Estimates for ideal, clean interfaces

SnO2(101) with a Ru(0001) overlayer by ML-estimated r2SCAN+rVV10 (remark: this method failed a lab check: a work of adhesion's change between two substrates) → work of interfacial separation per unit area 2.5 J/m2
fcc Ag(111) on hexagonal Ti5Si3(0001) by ML-estimated r2SCAN+rVV10 → interface separation energy 2.4 J/m2